amorphous Si0.84Ta0.16O1.87N0.14 was studied in ML-r2SCAN meta-GGA (remark: a learned potential made the glass), where its energy of formation (E_form) equals -2.7 eV atom⁻¹. Within ML-r2SCAN meta-GGA, amorphous Al55Si40Sc5 oxide (remark: a learned potential made the glass) is found to have an energy of formation (E_form) of -3.1 eV atom⁻¹. a-Al₀.₈₈Ca₀.₁₂O₁.₁₀₂N₀.₂₂₆ was studied in ML-r2SCAN meta-GGA (remark: a learned potential made the glass), where its energy of formation (E_form) equals -2.8 eV atom⁻¹. amorphous 60.5La₂O₃·14.9Al₂O₃·24.6GeO₂ was studied in ML-r2SCAN meta-GGA (remark: a learned potential made the glass), where its energy of formation (E_form) equals -3.3 eV atom⁻¹.